Approximate values from a learned model for possibly hypothetical materials.

With ML-r2SCAN+rVV10, we obtain for Zn(0001) on a NbO(110) substrate (remark: this method failed a lab check) an ideal work of separation (W_sep) of 2.33 J/m².